Estimates, from a fitted model

Columns: ML-estimated band gap [electron volts]; ML-estimated thermal conductivity [W/(m K)]; ML-estimated dielectric constant ε_∞
Bi0.48Sb1.52Te3 = 0.17, 1.16, 44.3
Al2CaS6Si = 3.9, 1.50, 4.85
KSe4Zr = 1.7, 1.22, 7.0
Li3P0.9Cl0.1O4 = 8.0, 3.84, 2.39
In0.78Ga0.2As0.22P0.8 = 1.4, 8.2, 9.7
Sr0.8Ca0.2TiO3 = 3.3, 4.39, 5.3
Zn0.33Cd0.67S [P63mc] = 2.7, 5.6, 5.1
B4Bi3O12Pr = 3.3, 1.36, 4.10
O4Se4Y4Zr = 1.3, 2.04, 6.5
YbSmS3 = 1.8, 1.33, 7.3
F6Na2Ru = 2.5, 2.15, 2.20
Sb2S2.07O0.93 = 1.9, 1.34, 8.8
S6SmYb3 = 1.8, 1.29, 7.1
CsSrAsS4 = 2.9, 0.92, 4.19
Sr4Ti0.8Ge1.2PtO10 = 2.6, 1.24, 3.91
CsHoO2 = 4.7, 2.09, 3.68